Surrogate-model predictions

- Pm-3m TmMg(100) on Fm-3m TiN(100): ML-estimated r2SCAN+rVV10 work of separation per unit area 2.1 J/m2
- cubic C (110) on a perovskite GdGaO<sub>3</sub> (110) substrate: ML-estimated r2SCAN+rVV10 work of separation per unit area 1 J/m2
- P4/mbm Hf3Si2(111) on Fm-3m Co(100): ML-estimated r2SCAN+rVV10 work of separation per unit area 4.1 J/m2
- hexagonal HfB<sub>2</sub> (10-11) on a hexagonal Ti<sub>2</sub>GaC (0001) substrate: ML-estimated r2SCAN+rVV10 work of separation per unit area 4.3 J/m2
- trigonal Li<sub>2</sub>ZrF<sub>6</sub> (10-10) on an orthorhombic Ag<sub>3</sub>PS<sub>4</sub> (100) substrate: ML-estimated r2SCAN+rVV10 work of separation per unit area 0.3 J/m2
- orthorhombic MgSiN<sub>2</sub> (010) on a ferroelectric orthorhombic ZrO<sub>2</sub> (100) substrate: ML-estimated r2SCAN+rVV10 work of separation per unit area 3 J/m2
- orthorhombic Ir<sub>2</sub>Si (001) on a body-centered tetragonal In (001) substrate: ML-estimated r2SCAN+rVV10 work of separation per unit area 2.6 J/m2
- tetragonal Y<sub>2</sub>BiO<sub>2</sub> (103) on a MoSi2-type TaNi<sub>2</sub> (001) substrate: ML-estimated r2SCAN+rVV10 work of separation per unit area 2.4 J/m2
- hexagonal Ti<sub>2</sub>InN (0001) on a tetragonal BiOBr (001) substrate: ML-estimated r2SCAN+rVV10 (remark: this method failed a lab check: work of separation) work of separation per unit area 1.6 J/m2
- cubic LaPd<sub>3</sub> (111) on a cubic ZnSe (110) substrate: ML-estimated r2SCAN+rVV10 (remark: this method failed a lab check: work of separation) work of separation per unit area 1.1 J/m2
- tetragonal Zr<sub>3</sub>Te (100) on a tetragonal ZnSiAs<sub>2</sub> (100) substrate: ML-estimated r2SCAN+rVV10 (remark: this method failed a lab check: work of separation) work of separation per unit area 2.5 J/m2
- cubic YPd<sub>3</sub> (100) on a tetragonal AlGaAs<sub>2</sub> (001) [zincblende (100)] substrate: ML-estimated r2SCAN+rVV10 (remark: this method failed a lab check: work of separation) work of separation per unit area 2.2 J/m2